Estimated by a model fitted to DFT

Crystal, Space group, System, Functional, Result
4H-SiC, P63mc, "As on the Si site paired with an extra, interstitial Fe atom", ML-predicted HSE06, energy released by the reaction As_Si(+1) + Fe_i(+1) → As_Si–Fe_i(+2) -0.56 eV
wurtzite GaN, -, 1NN complex of one N atom in an interstitial position with a single Ag atom replacing Ga, ML-predicted HSE06, charge-neutral pair binding energy 2.87 eV
polar orthorhombic HfO2, -, interstitial K next to an O interstitial, ML-estimated HSE06, complex binding energy for total charge +2 0.04 eV
monoclinic Ga2O3, -, V_O-Mn_i pair, surrogate HSE06, charge-conserving binding energy for v_O(0) + Mn_i(0) → v_O–Mn_i(0) 0.59 eV
hexagonal La2O3, P-3m1, substitutional sulfur on the oxygen sublattice paired with a hydrogen atom at an interstitial site, ML-HSE06, pair binding energy at total charge +1 0.5 eV
alpha-quartz SiO2, P3221, I on O's site next to N on O's site, ML-estimated HSE06, pair binding energy (I_O(+1) + N_O(0) → I_O–N_O(+1)) 0.7 eV
α-Al2O3, -, Ti on Al's site next to interstitial Be, ML-estimated HSE06, complex binding energy for total charge 0 1.21 eV
monoclinic ZrO2, -, 1NN complex of the Si_Zr substitutional defect with Ge occupying one Zr site, ML-predicted HSE06, binding energy of the pair in charge state -3 0.13 eV